ML-r²SCAN predicts that tetragonal Ca$_{2}$Pt$_{7}$AlAs$_{3}$ (116) in I$\bar{4}$m2 has a work function φ of 4.55 eV.
ML-r2SCAN+rVV10 gives Ag (100)/BiOI (001) (remark: this method failed a lab check) a separation work of 0.51 J/m^2.
ML-HSE06+SOC gives the InAlAs (25% In)/AlGaAs (37.5% Al) heterojunction, pseudomorphic on GaAs(001) (remark: this method failed a lab check) a valence-band edge of In$_{0.25}$Al$_{0.75}$As above that of Al$_{0.375}$Ga$_{0.625}$As of -0.11 eV.
ML-r²SCAN gives a Ni contact to 4H-SiC (000$\bar{1}$) a γ$_{int}$ of 1.06 J/m^2.
ML-HSE gives LaFeInN in P4/nmm a predicted energy gap of 0.00 eV.
ML-r2SCAN+rVV10 predicts that triclinic Ba$_{3}$ZrSe$_{5}$ (1$\bar{1}$0) in P1 has an ionization energy of 4.32 eV.
ML-r²SCAN predicts that a V$_{2}$Ga$_{5}$ contact to GaN (000$\bar{1}$) has a γ$_{int}$ of 1.39 J/m^2.
ML-r2SCAN with HSE06 band edges predicts that an Os contact to CdZnTe$_{2}$ (110) (remark: this method failed a lab check) has an electron injection barrier of 0.34 eV.
ML-r2SCAN+rVV10 gives non-crystalline Si–Ca–O–N (31.8 at.% Si, 3.9 at.% Ca, 57.9 at.% O and 6.4 at.% N) (remark: a learned potential made the glass) an energy of formation ΔE$_{f}$ of -2.78 eV atom⁻¹.
ML-r2SCAN+rVV10 with HSE06 band edges gives an Al substitutional on K (Al$_{K}$) in rhombohedral K$_{3}$Na$_{3}$Li$_{3}$Ag$_{3}$P$_{4}$ in R$\bar{3}$m (remark: further charges may be stable) a (1-/0) defect level above the top of the valence band of 1.44 eV.
ML-r2SCAN+rVV10 with HSE06 band edges gives ScAl$_{3}$ (110) on top of trigonal GeO$_{2}$ (10$\bar{1}$1) (remark: this method failed a lab check) an electron injection barrier of 0.25 eV.
ML-HSE06+SOC gives the InAlP (75% In)/Al$_{0.5}$Ga$_{0.5}$As$_{0.75}$Sb$_{0.25}$ heterojunction, pseudomorphic on GaAs(001) (remark: this method failed a lab check) a valence-band edge of In$_{0.75}$Al$_{0.25}$P above that of Al$_{0.5}$Ga$_{0.5}$As$_{0.75}$Sb$_{0.25}$ of -0.69 eV.